Estimated by a model fitted to DFT

Task: estimate the ML-estimated r2SCAN+rVV10 result for CeO2 (111) (Fm-3m) with an Ag2BaS2 (0001) (P-3m1) overlayer.
Answer: work of separation (WoS) 0.6 J/m^2

Q: What does ML-estimated r2SCAN+rVV10 give for KLaO2 (10-14) (R-3m) with a Hf (10-10) (P6_3/mmc) overlayer (remark: this method failed a lab check: work of separation)?
A: The work of separation (WoS) is 1.2 J/m^2.